ML estimates

Calculations on Na₂Li₂Ag₂Br₃Cl₃ [C2/m] with ML-r2SCAN+rVV10 yield a compression modulus of 28.1 GPa.

Calculations on a (102)-oriented surface of TlGaO₂ [I4̄2d] (from the bulk band edges) with ML-DFT (r2SCAN) yield an ionisation energy of 5.97 eV.

With ML-DFT (r2SCAN), we obtain for DyCdGa [P6₃mc] an unscreened plasma frequency ω_p from the r²SCAN functional of 2.32 eV.

With ML-r2SCAN+rVV10, we obtain for a (0001)-oriented surface of ordered Ge₀.₂₅Si₀.₇₅Te [R3m] an E_vac − E_F of 4.33 eV.

Calculations on a neutral O vacancy in SiCr2O4 [Pnma] (O-rich) with ML-DFT (r2SCAN) yield an E_f of 5.50 eV.

Calculations on magnesium gallate [Cm] with ML-r2SCAN+rVV10 yield a predicted band-gap energy of 3.26 eV.

Calculations on ZrRh on Al₂O₃, interfacial oxygen 7 nm⁻² with ML-DFT (r2SCAN) (remark: a learned potential made the glass; this method failed a lab check) yield an effective work function of 4.20 eV.

Calculations on glassy C₆₂H₃₈ (1.821 g/cc) with ML-r2SCAN+rVV10 (remark: a learned potential made the glass) yield a Young's modulus of 121 GPa.

Calculations on ErMg21Ga3Pt12 [I4cm] with ML-DFT (r2SCAN) yield a ħω_p of 3.23 eV.

Calculations on SnS monolayer on a Re(101̄0) electrode with ML-r2SCAN+rVV10 yield a work per unit area to rigidly separate the interface of 3.11 J/m^2.

Calculations on a monoclinic ZrSe₃(001)/tetragonal HfO₂(100) stack with ML-r2SCAN+rVV10 with HSE06 band edges yield a VBO (ZrSe₃ relative to HfO₂) of 0.81 eV.

With ML-r2SCAN+rVV10, we obtain for Sc₅InGa₂Te₄ [P2₁/c] (remark: without LO-TO splitting) a highest-frequency Γ mode without LO–TO splitting of 264 1/cm.

With ML-DFT (r2SCAN), we obtain for Mg₅Al₇Fe₃₅Ir₂₈Au₃ [P3m1] a ħω_p of 2.86 eV.

With ML-r2SCAN+rVV10, we obtain for monolayer ZrNCl on TiN(110) a work per unit area to rigidly separate the interface of 1.18 J/m^2.

Calculations on Ba₂Ti₃O₈ [C2/m] with ML-DFT (r2SCAN) yield a compression modulus of 119 GPa.

With ML-DFT (r2SCAN), we obtain for tungsten in platinum at 400 K a free energy change per solute atom on segregation from the bulk to grain boundaries of -0.06 eV.

With ML-DFT (r2SCAN), we obtain for Bi2(SeO3)3 [P21/c] an isotropic average of the lattice thermal conductivity tensor at room temperature without isotopic disorder (phonon Boltzmann equation, r2SCAN meta-GGA) of 0.95 W m⁻¹ K⁻¹.

With ML-r2SCAN+rVV10, we obtain for amorphous Na84P16 oxide (remark: a learned potential made the glass) a Young's modulus of 41.4 GPa.

Calculations on SiO₂/HfO₂ (amorphous, oxide dipole layer with Ac/Ge = 50/50) with ML-DFT (r2SCAN) (remark: a learned potential made the glass; this method failed a lab check; the HfO2 is largely crystalline) yield a ΔVt of -0.412 V.

With ML-DFT (r2SCAN), we obtain for VW₂Cr [P4/mmm] a compression modulus of 277 GPa.

Calculations on the (100) surface of GaSiSnSbIr2 [P1] with ML-DFT (r2SCAN) yield a surface energy per unit area of 1.12 J/m^2.

Calculations on a cubic SrF₂(110)/orthorhombic Te₂SO₇(010) stack with ML-r2SCAN+rVV10 with HSE06 band edges yield a VBO (SrF₂ relative to Te₂SO₇) of 0.78 eV.

With ML-DFT (r2SCAN), we obtain for Ni₆ZnGa [P4/mmm] a compression modulus of 197 GPa.

Calculations on YCr₂AsN [Cmcm] with ML-DFT (r2SCAN) yield a formation energy from the elements of -0.94 eV per atom.